Q: What does ML-r²SCAN+rVV10 with HSE06 band edges give for the In(001)/monolayer BiOBr contact (remark: this method failed a lab check)?
A: The n-type SBH is -0.4 eV.

Task: estimate the ML-r²SCAN+rVV10 with HSE06 band edges result for the Ni(111)/monolayer MoSSe (S side down) contact (remark: this method failed a lab check).
Answer: n-type SBH 0.7 eV

Q: What does ML-r²SCAN+rVV10 with HSE06 band edges give for monolayer α-In2Se3 (octahedral In down) on In(001) (remark: this method failed a lab check)?
A: The n-type SBH is -0.5 eV.

Q: What does ML-r²SCAN+rVV10 with HSE06 band edges give for the Td-MoTe₂/monolayer Bi₂Te₃ contact (remark: this method failed a lab check)?
A: The n-type SBH is -0.2 eV.

Task: estimate the ML-r²SCAN+rVV10 with HSE06 band edges result for the ZrSiTe/monolayer BiOBr contact (remark: this method failed a lab check).
Answer: n-type SBH 0.0 eV

Q: What does ML-r²SCAN+rVV10 with HSE06 band edges give for monolayer ZrNCl on W(110) (remark: this method failed a lab check)?
A: The n-type SBH is 0.1 eV.

Q: What does ML-r²SCAN+rVV10 with HSE06 band edges give for the TiC(100)/monolayer WSi₂N₄ contact (remark: this method failed a lab check)?
A: The n-type SBH is 1.4 eV.

Task: estimate the ML-r²SCAN+rVV10 with HSE06 band edges result for the IrTe₂/monolayer SnS contact (remark: this method failed a lab check).
Answer: n-type SBH 1.5 eV

Q: What does ML-r²SCAN+rVV10 with HSE06 band edges give for the Zn(0001)/monolayer ZrS₃ contact (remark: this method failed a lab check)?
A: The n-type SBH is 0.1 eV.

Q: What does ML-r²SCAN+rVV10 with HSE06 band edges give for the Sb(0001)/monolayer BiOI contact (remark: this method failed a lab check)?
A: The n-type SBH is -0.3 eV.

Task: estimate the ML-r²SCAN+rVV10 with HSE06 band edges result for the HfN(100)/monolayer GaS contact (remark: this method failed a lab check).
Answer: n-type SBH 0.6 eV

Task: estimate the ML-r²SCAN+rVV10 with HSE06 band edges result for the AuAl₂(111)/monolayer antimonene contact (remark: this method failed a lab check).
Answer: n-type SBH 0.7 eV

Task: estimate the ML-r²SCAN+rVV10 with HSE06 band edges result for the Au(100)/monolayer PtSe₂ contact (remark: this method failed a lab check).
Answer: n-type SBH 0.9 eV

Task: estimate the ML-r²SCAN+rVV10 with HSE06 band edges result for the Os(0001)/monolayer ZrSe₂ contact (remark: this method failed a lab check).
Answer: n-type SBH 0.4 eV

Q: What does ML-r²SCAN+rVV10 with HSE06 band edges give for monolayer SnO on VTe2 (remark: this method failed a lab check)?
A: The n-type SBH is 2.5 eV.

Task: estimate the ML-r²SCAN+rVV10 with HSE06 band edges result for monolayer GaSe on ZrN(100) (remark: this method failed a lab check).
Answer: n-type SBH 0.5 eV

Task: estimate the ML-r²SCAN+rVV10 with HSE06 band edges result for the NiSi₂(110)/monolayer MoSi₂N₄ contact (remark: this method failed a lab check).
Answer: n-type SBH 0.9 eV

Q: What does ML-r²SCAN+rVV10 with HSE06 band edges give for the As(01-12)/monolayer PdS₂ contact (remark: this method failed a lab check)?
A: The n-type SBH is 0.6 eV.

Q: What does ML-r²SCAN+rVV10 with HSE06 band edges give for the Cu(111)/monolayer GeS contact (remark: this method failed a lab check)?
A: The n-type SBH is 1.0 eV.

Q: What does ML-r²SCAN+rVV10 with HSE06 band edges give for the Os(0001)/monolayer α-In₂Se₃ (tetrahedral In down) contact (remark: this method failed a lab check)?
A: The n-type SBH is 0.1 eV.

Q: What does ML-r²SCAN+rVV10 with HSE06 band edges give for the PtTe/monolayer BiOCl contact (remark: this method failed a lab check)?
A: The n-type SBH is 0.1 eV.

Task: estimate the ML-r²SCAN+rVV10 with HSE06 band edges result for monolayer MoSe2 on 1T-TaS2 (remark: this method failed a lab check).
Answer: n-type SBH 1.3 eV

Task: estimate the ML-r²SCAN+rVV10 with HSE06 band edges result for the W(110)/monolayer BiOCl contact (remark: this method failed a lab check).
Answer: n-type SBH -0.4 eV

Task: estimate the ML-r²SCAN+rVV10 with HSE06 band edges result for the Al(110)/monolayer WSSe (S side down) contact (remark: this method failed a lab check).
Answer: n-type SBH 0.3 eV